Output of a DFT surrogate (not calculations).

compound	functional	remark	formation energy per atom [eV atom⁻¹]
amorphous W73Si27 at 2.151 g/cm³	ML-r2SCAN+rVV10	a learned potential made the glass	0.33
Zr0.66Bi0.34Ox glass	ML-r2SCAN+rVV10	a learned potential made the glass	-2.95
Hf-La-Si-O-N glass (cation ratio Hf:La:Si = 76:16:8, N/(N+O) = 0.05)	ML-r2SCAN+rVV10	a learned potential made the glass	-3.58
HfBOx glass (Hf:B = 79:21)	ML-r2SCAN+rVV10	a learned potential made the glass	-3.52
Ga–Nb–Sb–Te glass (19 at.% Ga, 16 at.% Nb, 29 at.% Sb and 36 at.% Te)	ML-r2SCAN+rVV10	a learned potential made the glass	-0.16
amorphous Zn83Si17 oxynitride with 14% N	ML-r2SCAN+rVV10	a learned potential made the glass	-1.68
Ge–As–Te–Se glass (27 at.% Ge, 25 at.% As, 14 at.% Te and 34 at.% Se)	ML-r2SCAN+rVV10	a learned potential made the glass	-0.04
Zr–Ta glass (71 at.% Zr and 29 at.% Ta)	ML-r²SCAN	a learned potential made the glass	0.18